Surrogate-model predictions

| Crystal | Theory | Remark | Work of separation [J/m²] |
|---|---|---|---|
| Fm-3m Al(111) on C2/m NbTe2(20-1) | ML-predicted r2SCAN+rVV10 | - | 0.67 |
| ZrTe5 (010) (Cmcm) on top of Ba2NF (0001) (R-3m) | ML-predicted r2SCAN+rVV10 | this method failed a lab check: work of separation | 0.51 |
| MgS (100) (Fm-3m) on top of CaMnO3 (010) (Pnma) | ML-predicted r2SCAN+rVV10 | - | 1.77 |
| MoO2 (100) (P42/mnm) on top of ScSe (100) (Fm-3m) | ML-predicted r2SCAN+rVV10 | - | 1.94 |
| YSi2 (103) (I41/amd) on top of RbLuSe2 (10-14) (R-3m) | ML-predicted r2SCAN+rVV10 | this method failed a lab check: work of separation | 0.73 |
| Hf2Si (001) (I4/mcm) on top of Ta2Se (001) (P4/nmm) | ML-predicted r2SCAN+rVV10 | - | 2.05 |
| Mg (0001) (P63/mmc) on top of Ba3MgNb2O9 (0001) (P-3m1) | ML-predicted r2SCAN+rVV10 | this method failed a lab check: work of separation | 1.21 |
| W (100) (Pm-3n) on top of V6Si5 (010) (Ibam) | ML-predicted r2SCAN+rVV10 | - | 5.38 |